Estimated by a model fitted to DFT

| Formula | Functional | Remark | Work of separation [J m-2] |
|---|---|---|---|
| Fm-3m Co2FeAl(110) on I-42d CuInS2(110) | estimated r2SCAN+rVV10 | this method failed a lab check: work of separation | 1.8 |
| hexagonal WC (112̄0) covered by TiAl3-type NbGa₃ (001) | estimated r2SCAN+rVV10 | - | 3.7 |
| orthorhombic BiVO₄ (010) covered by 413 MAX phase AlTi₄N₃ (0001) | estimated r2SCAN+rVV10 | this method failed a lab check: work of separation | 3.6 |
| rhombohedral RbSmS₂ (0001) covered by tetragonal InGaAs₂ (100) [zincblende (110)] | estimated r2SCAN+rVV10 | - | 0.2 |